{"formula": "Na2TiO(Nb2O7)", "sg": "P212121", "xc": "ML-r2SCAN shifted to the HSE06 gap", "refractive index n in the crystallographic c direction at λ = 589 nm": 2.13}
{"formula": "CsMoO(PO4)I", "sg": "P4/nmm", "xc": "ML-r2SCAN+U shifted to the HSE06 gap", "refractive index n in the crystallographic c direction at λ = 589 nm": 2.01}
{"formula": "Y2BiAlO8", "sg": "Cmmm", "xc": "ML-r2SCAN shifted to the HSE06 gap", "refractive index n in the crystallographic c direction at λ = 589 nm": 2.37}
{"formula": "SrAc3Ta3ZnO14", "sg": "Cm", "xc": "ML-r2SCAN shifted to the HSE06 gap", "refractive index n in the crystallographic c direction at λ = 589 nm": 2.11}
{"formula": "ScHBr2", "sg": "P63/mmc", "xc": "ML-r2SCAN+rVV10 shifted to the HSE06 gap", "refractive index n in the crystallographic c direction at λ = 589 nm": 2.26}
{"formula": "Cs2RbInSb2", "sg": "Ibam", "xc": "ML-r2SCAN+rVV10 shifted to the HSE06 gap", "refractive index n in the crystallographic c direction at λ = 589 nm": 3.50}
{"formula": "Cd6In2GaAg3S12", "sg": "Cm", "xc": "ML-r2SCAN shifted to the HSE06 gap + SOC", "refractive index n in the crystallographic c direction at λ = 589 nm": 2.59}
{"formula": "Mg3VHg3Se8", "sg": "Ibca", "xc": "ML-r2SCAN+rVV10 shifted to the HSE06 gap", "refractive index n in the crystallographic c direction at λ = 589 nm": 3.13}
{"formula": "YTaFe2H3F3", "sg": "P1", "xc": "ML-r2SCAN shifted to the HSE06 gap", "refractive index n in the crystallographic c direction at λ = 589 nm": 3.12}
{"formula": "Zn2V3O8", "sg": "P1", "xc": "ML-r2SCAN+U shifted to the HSE06 gap", "refractive index n in the crystallographic c direction at λ = 589 nm": 2.39}
{"formula": "NaAg(PO2)2", "sg": "Fdd2", "xc": "ML-r2SCAN shifted to the HSE06 gap", "refractive index n in the crystallographic c direction at λ = 589 nm": 1.78}
{"formula": "TlAlF6", "sg": "P-31c", "xc": "ML-r2SCAN shifted to the HSE06 gap", "refractive index n in the crystallographic c direction at λ = 589 nm": 1.53}
{"formula": "CaZnPH", "sg": "P21", "xc": "ML-r2SCAN shifted to the HSE06 gap", "refractive index n in the crystallographic c direction at λ = 589 nm": 2.94}
{"formula": "MnNbV2O8", "sg": "Cmmm", "xc": "ML-r2SCAN+U shifted to the HSE06 gap", "refractive index n in the crystallographic c direction at λ = 589 nm": 3.09}
{"formula": "In2CaCl6", "sg": "P42/mnm", "xc": "ML-r2SCAN+rVV10 shifted to the HSE06 gap", "refractive index n in the crystallographic c direction at λ = 589 nm": 1.94}
{"formula": "CoGaRhO4", "sg": "Pca21", "xc": "ML-r2SCAN+U shifted to the HSE06 gap", "refractive index n in the crystallographic c direction at λ = 589 nm": 2.39}
{"formula": "CsCdBrCl2", "sg": "P4/mbm", "xc": "ML-r2SCAN+rVV10 shifted to the HSE06 gap", "refractive index n in the crystallographic c direction at λ = 589 nm": 1.91}
{"formula": "Sn2GeO6", "sg": "P21", "xc": "ML-r2SCAN shifted to the HSE06 gap", "refractive index n in the crystallographic c direction at λ = 589 nm": 2.01}
{"formula": "Sr2BeSnAsF5", "sg": "Pm", "xc": "ML-r2SCAN shifted to the HSE06 gap", "refractive index n in the crystallographic c direction at λ = 589 nm": 2.18}
{"formula": "Ca2CoTaO6", "sg": "P21/m", "xc": "ML-r2SCAN+U shifted to the HSE06 gap", "refractive index n in the crystallographic c direction at λ = 589 nm": 2.33}
{"formula": "NaAg(CrO2)2", "sg": "Fdd2", "xc": "ML-r2SCAN shifted to the HSE06 gap", "refractive index n in the crystallographic c direction at λ = 589 nm": 2.23}
{"formula": "Y3FeAlS7", "sg": "P63", "xc": "ML-r2SCAN shifted to the HSE06 gap", "refractive index n in the crystallographic c direction at λ = 589 nm": 2.53}
{"formula": "BeFe2Si2O7", "sg": "Pnma", "xc": "ML-r2SCAN shifted to the HSE06 gap", "refractive index n in the crystallographic c direction at λ = 589 nm": 1.75}
{"formula": "Fr2KCrH6", "sg": "P-3m1", "xc": "ML-r2SCAN shifted to the HSE06 gap", "refractive index n in the crystallographic c direction at λ = 589 nm": 1.75}